Output of a DFT surrogate (not first-principles results):

When Ibam SiS2(010) on Fm-3m LuN(100) is calculated with ML-r2SCAN+rVV10 with HSE06 band edges, the valence band offset ΔEv (positive if lower in the substrate) is -3.02 eV. When Sm12Mg2V2Fe6O31 (space group No. 150) is calculated with ML-r2SCAN+U, the incompressibility is 155 GPa.